These calculated values have been blurred a little, so none is exact

[approximate HSE] monoclinic hafnium oxide [P21/c], defect pair of tin replacing hafnium and calcium replacing hafnium (remark: some electrons of Ca_Hf–Sn_Hf(-4) may be the host's own): transition level (4−/2−) above Ev = 4.85 eV
[approximate HSE] alpha-alumina [R-3c], defect pair of nitrogen replacing oxygen and carbon replacing oxygen (remark: the host may rearrange around C_O–N_O(+3)): pair binding energy (energy released on pairing) for (C_O–N_O)^{•••} formed from C_O^{•••} + N_O^{×} = 3.54 eV